Estimated by a model fitted to DFT

ML-predicted r2SCAN+rVV10 run on B2 PrMg (100)/cubic YB12 (110) interface finished: interface separation energy = 3.53 J/m^2
ML-predicted r2SCAN+rVV10 run on P63/mmc Cd(0001) on Fm-3m SrCl2(110) (remark: this method failed a lab check: work of separation) finished: interface separation energy = 0.34 J/m^2
ML-predicted r2SCAN+rVV10 run on MAX-phase Ti2AlN (0001)/hexagonal Nb5N6 (0001) interface finished: interface separation energy = 2.27 J/m^2
ML-predicted r2SCAN+rVV10 run on tetragonal V3B2 (201)/cubic ZrOS (110) interface (remark: this method failed a lab check: work of separation) finished: interface separation energy = 2.49 J/m^2